Surrogate-model predictions

Within estimated DFT-HSE06, the complex formed by molybdenum at the hafnium position and niobium at the hafnium position (MoHf–NbHf) in monoclinic HfO₂ (P2₁/c) (remark: shallow levels aren't counted) is found to have an E(+3/+2) - E_VBM of 2.43 eV. The complex formed by barium at the gallium position and a nitrogen interstitial (Ba_Ga–Nᵢ) in α-GaN was studied in ML-DFT-HSE06 (remark: shallow levels aren't counted), where its E(+2/+1) - E_VBM equals 1 eV. As on O's site next to a vacancy of O in rutile SnO2 (P42/mnm) was studied in ML-predicted DFT-HSE06 (remark: shallow levels aren't counted), where its E(+5/+3) - E_VBM equals 0.75 eV. La on Mg's site next to Na on Mg's site in MgO (Fm-3m) was studied in estimated DFT-HSE06 (remark: shallow levels aren't counted), where its E(+1/0) - E_VBM equals 0.02 eV. The complex formed by beryllium at the lanthanum position and a lanthanum vacancy (BeLa–VLa) in A-La₂O₃ was studied in surrogate DFT-HSE06 (remark: shallow levels aren't counted), where its acceptor ionization energy (0/-1) equals 1.26 eV. Within ML-DFT-HSE06, C on O's site next to interstitial O in α-quartz SiO2 (P3221) (remark: shallow levels aren't counted) is found to have an acceptor ionization energy (0/-1) of 5.16 eV. B on Ge's site next to Si on Ge's site in α-quartz GeO2 (P3121) was studied in ML-DFT-HSE06 (remark: shallow levels aren't counted), where its acceptor ionization energy (0/-1) equals 1.8 eV. Within ML-predicted DFT-HSE06, the complex formed by silver at the silicon position and a silicon vacancy (AgSi–VSi) in 4H-SiC (remark: shallow levels aren't counted) is found to have an E(-1/-2) - E_VBM of 1.91 eV. Ni on B's site next to Re on B's site in h-BN (P63/mmc) was studied in estimated DFT-HSE06 (remark: shallow levels aren't counted), where its E(+1/0) - E_VBM equals 2.48 eV. The complex formed by aluminum at the silicon position and beryllium at the silicon position (AlSi–BeSi) in sinoite (Si₂N₂O) was studied in ML-predicted DFT-HSE06 (remark: shallow levels aren't counted), where its E(-1/-2) - E_VBM equals 1.79 eV. The complex formed by germanium at the indium position and sodium at the gallium position (GeIn–NaGa) in indium gallium zinc oxide InGaZnO₄ (P2/m) (ordered alloy phase) was studied in estimated DFT-HSE06 (remark: shallow levels aren't counted), where its E(+1/0) - E_VBM equals 0.51 eV. Within ML-predicted DFT-HSE06, O on As's site next to interstitial Li in zinc-blende GaAs (F-43m) (remark: shallow levels aren't counted) is found to have an E(+2/0) - E_VBM of 0.46 eV. The complex formed by gallium at the lanthanum position and lithium at the aluminum position (GaLa–LiAl) in rhombohedral LaAlO₃ (R3̄c) was studied in ML-estimated DFT-HSE06 (remark: shallow levels aren't counted), where its acceptor ionization energy (0/-1) equals 1.06 eV. Within ML-estimated DFT-HSE06, the complex formed by silver at the aluminum position and an aluminum vacancy (AgAl–VAl) in corundum (Al₂O₃) (remark: shallow levels aren't counted) is found to have an E(-4/-5) - E_VBM of 3.4 eV. Within ML-DFT-HSE06, the complex formed by molybdenum at the gallium position and hydrogen at an interstitial site (Mo_Ga–Hᵢ) in monoclinic Ga₂O₃ (remark: shallow levels aren't counted) is found to have an E(+3/+2) - E_VBM of 1.67 eV. Within surrogate DFT-HSE06, C on Y's site next to Ta on Y's site in cubic Y2O3 (Ia-3) (remark: shallow levels aren't counted) is found to have an acceptor ionization energy (0/-1) of 4.2 eV.